Crystal & Functional & Remark & Work per unit area to separate the interface into two free surfaces [J m-2] \\
\hline
tetragonal ZrH$_2$(101)/orthorhombic SrBi$_2$Ta$_2$O$_9$(100) stack & ML-r2SCAN+rVV10 & this method failed a lab check & 2.27 \\
trigonal Ti$_2$O(0001)/cubic BaO(100) stack & ML-r2SCAN+rVV10 & this method failed a lab check & 1.72 \\
cubic YSb(100)/monoclinic MoO$_2$(010) stack & ML-r2SCAN+rVV10 & this method failed a lab check & 1.19 \\
cubic Xe(100)/tetragonal SrO$_2$(001) stack & ML-r2SCAN+rVV10 & this method failed a lab check & 0.18 \\
cubic ScPt(110)/rhombohedral Sr$_3$P$_2$O$_8$(0001) stack & ML-r2SCAN+rVV10 & this method failed a lab check & 0.89 \\
cubic TaN(100)/cubic InP(110) stack & ML-r2SCAN+rVV10 & this method failed a lab check & 1.35 \\
rhombohedral Sr$_3$P$_2$O$_8$(01$\bar{1}$2)/cubic TiNiSn(110) stack & ML-r2SCAN+rVV10 & this method failed a lab check & 1.20 \\
β-SiB$_3$(100)/hexagonal Al$_5$C$_3$N(0001) stack & ML-r2SCAN+rVV10 & this method failed a lab check & 1.75 \\